Estimates, from a fitted model

For each compound: ML-estimated lattice constant a [ångströms]; ML-estimated Debye temperature [kelvins]; ML-estimated formation enthalpy [eV/atom]; ML-estimated bulk modulus K [GPa]; ML-estimated point of fusion [K]
Co17Al8Ir33Fe17Cu8Cr17 (Fm-3m) | 4.171 388 -0.22 218 1600
VFe1.1Sb0.4As0.6 (F-43m) | 5.660 368 -0.33 132 1600
ErHfOs (P4/nmm) | 6.109 223 -0.48 124 2200
Yb3Zn2 (P4/mbm) | 7.90 162 -0.30 33.7 840
Ho2Co5F21 (P41212) | 6.89 316 -2.76 31.7 920
NaCa4B3N6 (Im-3m) | 7.37 535 -1.24 88 1700
Cs6K3InP4 (P63/mmc) | 9.11 142 -0.49 17.7 890
Ag3MoO3F3 (R3) | 6.46 165 -1.47 52 740
NdB2I2O (I4/mmm) | 5.221 194 -1.58 28.3 1300
Co3Sn0.21In1.79S2 (R-3m) | 5.819 348 -0.39 102 1200
Eu2Cl4Au3 (P-62m) | 7.34 151 -1.56 43.4 950
cubic Mg3B7BrO13 | 9.40 797 -2.82 168 1600
CaZnGe (P63/mmc) | 4.288 338 -0.51 56 1300
Ca3P6N8O6 (P-3) | 7.21 592 -1.78 99 1400
Rb3DyBr6 (Fm-3m) | 11.47 126 -2.11 13.2 1000
ZrMn2Ga4 (I4/mmm) | 7.28 365 -0.38 110 1300
Nd3Co29Sn4B10 (P4/nmm) | 10.38 426 -0.29 186 1600
Br2Ca3Se2 (I213) | 7.34 245 -2.27 34.3 1400
TmCaSi (P-62m) | 6.34 308 -0.69 60 1700
InHg2 (P63/mmc) | 4.419 90.2 -0.06 42.5 380
SrBiF6 (P-4c2) | 6.70 264 -2.90 51 880
KCoF4 (P-6) | 7.13 318 -2.51 39.0 960
Y0.14Sc0.86Al3 (Pm-3m) | 4.091 569 -0.47 87 1600
Sm4MgSe (F-43m) | 10.82 209 -0.68 50.0 1400